# Estimates from a network trained on simulations

Dy2Cu2Pb (P4/mbm), neutral Cu vacancy, Cu-rich by ML-DFT (r2SCAN) -> formation energy of the unrelaxed defect 0.7 eV
Cs5La6In9O5 (P63mc) by ML-DFT (r2SCAN) -> stiffness coefficient c11 69 GPa
YRu2Be3 (Cmcm, No. 63) by ML-DFT (r2SCAN) -> fraction of daylight transmitted by a 10-nm-thick film 26 %
LaCu2Ga2 (P4/nmm, No. 129) by ML-DFT (r2SCAN) -> ρ_0λ product 12 ×10⁻¹⁶ Ω m²